Values estimated by a neural network for known or invented materials:

* LiSrCa2 (P4mm, No. 99): ML-r2SCAN meta-GGA energy of formation 0.03 eV per atom
* P4/mmm CoPt(100) on Fm-3m Cu(100), fit 2: ML-r²SCAN+rVV10 (remark: this method failed a lab check) work of separation 3.73 J/m²
* Zr2CS (P63/mmc), C and S on each other's sites, charge: 0: ML-r²SCAN+rVV10 energy to exchange two nearby atoms 3.55 eV
* Ag2In8As7Te3 (Cm): ML-r2SCAN meta-GGA mean linear thermal expansion at 300 K 5.9 ppm/K
* TiCoPtCu (Pmmm, No. 47): ML-r2SCAN meta-GGA bulk modulus 204 GPa
* C10H12N2 (Cc, No. 9), N antisite on the C site: ML-r²SCAN with HSE06 band edges (remark: further charges may be stable) transition level above valence band (+1/0) 0.82 eV
* Ca3MgO4 (Cmmm): ML-r2SCAN meta-GGA hole mass 1.64 m_e
* Fm-3m Al(100) on P63/mmc La(0001): ML-r²SCAN+rVV10 (remark: this method failed a lab check) work of separation 2.33 J/m²
* strontium dialuminate (C2/c, No. 15), Mg incorporated on the Al sublattice, in the growth that favours it most: ML-r²SCAN with HSE06 band edges (remark: further charges may be stable) formation energy with Fermi level in mid gap 0.60 eV
* Sr3Co4 (R-3), (14-50) surface: ML-RPBE adsorption energy of O by RPBE -1.97 eV
* C2H6MnO6S (Fddd, No. 70): ML-r²SCAN+U hole mass 19.1 m_e
* YMg2Sn (P4/mmm): ML-r2SCAN meta-GGA predicted band gap 0.00 eV
* ZrTiSi (P4/nmm), (001) surface: ML-r2SCAN meta-GGA work function 3.06 eV
* Cu(111) (Fm-3m)/Lu(10-10) (P63/mmc) interface, lattice match 4: ML-r²SCAN+rVV10 (remark: this method failed a lab check) work of separation 3.17 J/m²
* bismuth in copper at 900 K: ML-r2SCAN meta-GGA free energy of segregation to grain boundaries -1.00 eV
* WO3(001) (P4/nmm)/CaPtO3(110) (Cmcm) interface: ML-r²SCAN+rVV10 (remark: this method failed a lab check) work of separation 1.37 J/m²
* LaSb3Se6 (P21/m): ML-r²SCAN+rVV10 hole mass 1.04 m_e
* YAg3OCl4 (P3, No. 143), H interstitial defect, in the growth that favours it most: ML-r²SCAN+rVV10 with HSE06 band edges (remark: further charges may be stable) formation energy with Fermi level in mid gap 1.14 eV
* Ba2Be3Si2Se8S2 (P42/mnm, No. 136): ML-r2SCAN meta-GGA shear modulus 20.5 GPa
* Zr2GeP4Ru3 (F-43m), neutral Ru vacancy, Ru-rich: ML-r2SCAN meta-GGA defect formation energy 0.95 eV
* Pd(001) on top of rock salt-structured CaO(110): ML-r²SCAN+rVV10 with HSE06 band edges electron barrier 2.76 eV
* Rb3NaPb4 (Cmcm, No. 63): ML-HSE06 hybrid DFT predicted band gap 0.64 eV
* β-Al1.5In0.5O3/β-Al0.75In0.25GaO3 on β-Ga2O3(001): an ML model of a dielectric-dependent hybrid+SOC (remark: this method failed a lab check) hole barrier from the first layer into the second -0.24 eV
* R-3m CdCl2(0001) on Fm-3m PbS(110): ML-r²SCAN+rVV10 (remark: this method failed a lab check) work of separation 0.19 J/m²
* Cs2Ni3S4 (P63/mmc), P on S's site: ML-HSE06 hybrid DFT (remark: further charges may be stable) transition level above valence band (+1/0) 0.46 eV
* In(001) contact to monolayer SnS2: ML-r²SCAN+rVV10 unrelaxed work of separation 0.86 J/m²
* Mg3GaN3 (C2/m): ML-r2SCAN meta-GGA predicted band gap 2.02 eV
* LaLuO3(100) (Pnma)/Sr2Ta2O7(010) (Cmcm) interface: ML-r²SCAN+rVV10 (remark: this method failed a lab check) work of separation 1.24 J/m²
* CH4BaN6O4 (P-1, No. 2): ML-r²SCAN+rVV10 hole mass 11.2 m_e
* PbSnO2 (Imma, No. 74): ML-HSE06 hybrid DFT predicted band gap 0.90 eV
* amorphous TeO2–HfO2–TiO2 (40 mol% TeO2, 34 mol% HfO2, 26 mol% TiO2): ML-r²SCAN+rVV10 (remark: a learned potential made the glass) density 6.25 g/cm³
* Hg2CdZnSe4 (I-42m, No. 121), Zn-site vacancy, in the growth that favours it most: ML-r²SCAN+rVV10 with HSE06 band edges (remark: further charges may be stable) formation energy with Fermi level in mid gap 1.40 eV